Predictions of a model fitted to DFT (not simulated directly):

ML-r2SCAN+rVV10 predicts that Sr2CaF6 in P3_112 has a shear modulus of 37.0 GPa.
ML-DFT-r2SCAN predicts that indium tellurate in P4_2/mnm has a shear modulus of 78 GPa.
ML-DFT-r2SCAN predicts that Ce5Ge5Ir3Pd2 in Pmm2 has a shear modulus of 38.1 GPa.
ML-DFT-r2SCAN gives W3Te in P4/nmm a shear modulus of 41.2 GPa.
ML-r2SCAN+rVV10 predicts that RbNa3Ga4Te8 in Cc has a shear modulus of 8.8 GPa.
ML-r2SCAN+rVV10 predicts that K2PdP2 in Cmcm has a shear modulus of 15.7 GPa.
ML-r2SCAN+rVV10 gives KGeP in P6_3mc a shear modulus of 29.3 GPa.
ML-DFT-r2SCAN gives Cs3IO5 in P4/nmm a shear modulus of 13.3 GPa.
ML-DFT-r2SCAN gives La3PTe2 in Immm a shear modulus of 32.8 GPa.
ML-DFT-r2SCAN gives SnZr2 in Cmcm a shear modulus of 52 GPa.
ML-DFT-r2SCAN predicts that CdSc2S3 in P-3m1 has a shear modulus of 31.3 GPa.
ML-DFT-r2SCAN predicts that Li8VSn7Te16 in Pmm2 has a shear modulus of 15.8 GPa.
ML-DFT-PBEsol gives BaLa5Sb2Te4 in P4/mmm a shear modulus of 27.3 GPa.
ML-r2SCAN+rVV10 predicts that KBiTe2 in Cc has a shear modulus of 13.2 GPa.
ML-DFT-r2SCAN predicts that Cu2AgZn3 in Cmmm has a shear modulus of 35.6 GPa.
ML-r2SCAN+rVV10 predicts that GdOsZn in P-62m has a shear modulus of 43.8 GPa.